A fitted model's guesses for possibly hypothetical materials (not calculations)

ML-HSE06+SOC run on In0.5Ga0.5As/In0.875Ga0.125As0.3125P0.6875 on InAs0.9375P0.0625(110) (remark: this method failed a lab check) finished: ΔE_c (In0.875Ga0.125As0.3125P0.6875 relative to In0.5Ga0.5As) = 0.2 eV
ML-HSE06+SOC run on GeSn (Sn content 12.5%)/Zn0.3125Mg0.6875S0.875Te0.125 heterostructure on Si0.1875Ge0.8125(001) (remark: this method failed a lab check) finished: ΔE_c (Zn0.3125Mg0.6875S0.875Te0.125 relative to Ge0.875Sn0.125) = 0.4 eV
ML-HSE06+SOC run on AlGaAs (Al content 18.75%)/In0.125Al0.875As0.125P0.875 heterostructure on AlAs0.9375P0.0625(110) (remark: this method failed a lab check) finished: ΔE_c (In0.125Al0.875As0.125P0.875 relative to Al0.1875Ga0.8125As) = -0.2 eV
ML-HSE06+SOC run on GaAsP (P content 6.25%)/Al0.625Ga0.375As0.875P0.125 heterostructure on In0.019Ga0.981As(110) (remark: this method failed a lab check) finished: ΔE_c (Al0.625Ga0.375As0.875P0.125 relative to GaAs0.9375P0.0625) = 0.3 eV
ML-HSE06+SOC run on CdSTe (Te content 37.5%)/Zn0.5625Cd0.4375Se0.625Te0.375 heterostructure on MgS0.5Te0.5(110) (remark: this method failed a lab check) finished: ΔE_c (Zn0.5625Cd0.4375Se0.625Te0.375 relative to CdS0.625Te0.375) = 0.2 eV
ML-HSE06+SOC run on InP/In0.8125Al0.125Ga0.0625As0.875Sb0.125 heterostructure on InAs(001) (remark: this method failed a lab check) finished: ΔE_c (In0.8125Al0.125Ga0.0625As0.875Sb0.125 relative to InP) = -0.3 eV
ML-HSE06+SOC run on In0.875Al0.125P/GaAs0.375Sb0.625 on InP(001) (remark: this method failed a lab check) finished: ΔE_c (GaAs0.375Sb0.625 relative to In0.875Al0.125P) = 0.1 eV
ML-HSE06+SOC run on GaAs0.25Sb0.75/In0.0625Al0.9375As on GaAs(001) (remark: this method failed a lab check) finished: ΔE_c (In0.0625Al0.9375As relative to GaAs0.25Sb0.75) = -0.1 eV
ML-HSE06+SOC run on In0.875Ga0.125As/Al0.4375Ga0.5625As0.4375Sb0.5625 on GaSb(001) (remark: this method failed a lab check) finished: ΔE_c (Al0.4375Ga0.5625As0.4375Sb0.5625 relative to In0.875Ga0.125As) = 0.9 eV
ML-HSE06+SOC run on InAs/AlGaAs (Al content 81.25%) heterostructure on GaAs(001) (remark: this method failed a lab check) finished: ΔE_c (Al0.8125Ga0.1875As relative to InAs) = 0.9 eV
ML-HSE06+SOC run on ZnSTe (Te content 18.75%)/ZnSe heterostructure on GaAs(110) (remark: this method failed a lab check) finished: ΔE_c (ZnSe relative to ZnS0.8125Te0.1875) = 0.1 eV
ML-HSE06+SOC run on GaSb/MgS0.125Se0.3125Te0.5625 heterostructure on AlSb(001) (remark: this method failed a lab check) finished: ΔE_c (MgS0.125Se0.3125Te0.5625 relative to GaSb) = 0.6 eV
ML-HSE06+SOC run on SiGe (Ge content 71.875%)/Al0.1875Ga0.8125As0.5625P0.4375 heterostructure on GaAs(001) (remark: this method failed a lab check) finished: ΔE_c (Al0.1875Ga0.8125As0.5625P0.4375 relative to Si0.28125Ge0.71875) = 0.2 eV
ML-HSE06+SOC run on GaAsP (P content 87.5%)/Ge heterostructure on GaAs0.875Sb0.125(001) (remark: this method failed a lab check) finished: ΔE_c (Ge relative to GaAs0.125P0.875) = -0.1 eV
ML-HSE06+SOC run on In0.375Ga0.625As/In0.3125Al0.6875As0.4375Sb0.5625 on GaSb(001) (remark: this method failed a lab check) finished: ΔE_c (In0.3125Al0.6875As0.4375Sb0.5625 relative to In0.375Ga0.625As) = 1.1 eV
ML-HSE06+SOC run on AlAs0.9375P0.0625/In0.375Al0.5Ga0.125As on GaAs(001) (remark: this method failed a lab check) finished: ΔE_c (In0.375Al0.5Ga0.125As relative to AlAs0.9375P0.0625) = 0.1 eV
ML-HSE06+SOC run on InGaAs (In content 12.5%)/Al0.3125Ga0.6875As0.8125Sb0.1875 heterostructure on GaAs(001) (remark: this method failed a lab check) finished: ΔE_c (Al0.3125Ga0.6875As0.8125Sb0.1875 relative to In0.125Ga0.875As) = 0.4 eV
ML-HSE06+SOC run on Ge/ZnCdSe (Zn content 93.75%) heterostructure on GaAs(110) (remark: this method failed a lab check) finished: ΔE_c (Zn0.9375Cd0.0625Se relative to Ge) = 0.0 eV
ML-HSE06+SOC run on AlGaAs (Al content 6.25%)/AlGaAs (Al content 50%) heterostructure on InP(001) (remark: this method failed a lab check) finished: ΔE_c (Al0.5Ga0.5As relative to Al0.0625Ga0.9375As) = 0.4 eV
ML-HSE06+SOC run on In0.4375Ga0.5625As/In0.5Al0.5As on In0.2Ga0.8As(001) (remark: this method failed a lab check) finished: ΔE_c (In0.5Al0.5As relative to In0.4375Ga0.5625As) = 0.5 eV
ML-HSE06+SOC run on InPSb (Sb content 43.75%)/In0.25Al0.4375Ga0.3125Sb heterostructure on InAs(110) (remark: this method failed a lab check) finished: ΔE_c (In0.25Al0.4375Ga0.3125Sb relative to InP0.5625Sb0.4375) = 0.7 eV
ML-HSE06+SOC run on Zn0.6875Cd0.3125S0.8125Te0.1875/MgSSe (Se content 6.25%) heterostructure on Zn0.875Cd0.125Se(001) (remark: this method failed a lab check) finished: ΔE_c (MgS0.9375Se0.0625 relative to Zn0.6875Cd0.3125S0.8125Te0.1875) = 0.8 eV
ML-HSE06+SOC run on GaSb/In0.625Ga0.375As0.75Sb0.25 heterostructure on GaSb(001) (remark: this method failed a lab check) finished: ΔE_c (In0.625Ga0.375As0.75Sb0.25 relative to GaSb) = -0.8 eV
ML-HSE06+SOC run on AlAsP (P content 56.25%)/InP heterostructure on AlAs(001) (remark: this method failed a lab check) finished: ΔE_c (InP relative to AlAs0.4375P0.5625) = -0.1 eV
ML-HSE06+SOC run on InGaAs (In content 31.25%)/InGaAs (In content 37.5%) heterostructure on GaAs(001) (remark: this method failed a lab check) finished: ΔE_c (In0.375Ga0.625As relative to In0.3125Ga0.6875As) = 0.0 eV
ML-HSE06+SOC run on In0.1875Ga0.8125As0.6875Sb0.3125/In0.1875Al0.625Ga0.1875P heterostructure on AlP0.6875Sb0.3125(001) (remark: this method failed a lab check) finished: ΔE_c (In0.1875Al0.625Ga0.1875P relative to In0.1875Ga0.8125As0.6875Sb0.3125) = 0.0 eV
ML-HSE06+SOC run on GaSb/In0.75Al0.25As0.4375Sb0.5625 on GaSb(001) (remark: this method failed a lab check) finished: ΔE_c (In0.75Al0.25As0.4375Sb0.5625 relative to GaSb) = -0.3 eV
ML-HSE06+SOC run on In0.3125Ga0.6875As0.3125Sb0.6875/InSb heterostructure on InAs(001) (remark: this method failed a lab check) finished: ΔE_c (InSb relative to In0.3125Ga0.6875As0.3125Sb0.6875) = 0.2 eV
ML-HSE06+SOC run on CdSe/InSb on GaSb(001) (remark: this method failed a lab check) finished: ΔE_c (InSb relative to CdSe) = 0.4 eV
ML-HSE06+SOC run on In0.25Ga0.75As0.375P0.625/AlP heterostructure on GaAs(001) (remark: this method failed a lab check) finished: ΔE_c (AlP relative to In0.25Ga0.75As0.375P0.625) = -0.4 eV
ML-HSE06+SOC run on In0.4375Ga0.5625As/In0.125Al0.1875Ga0.6875As0.8125P0.1875 on InAs0.125P0.875(001) (remark: this method failed a lab check) finished: ΔE_c (In0.125Al0.1875Ga0.6875As0.8125P0.1875 relative to In0.4375Ga0.5625As) = 0.4 eV
ML-HSE06+SOC run on AlAs0.0625P0.9375/GaAs0.1875P0.8125 on GaP(001) (remark: this method failed a lab check) finished: ΔE_c (GaAs0.1875P0.8125 relative to AlAs0.0625P0.9375) = 0.6 eV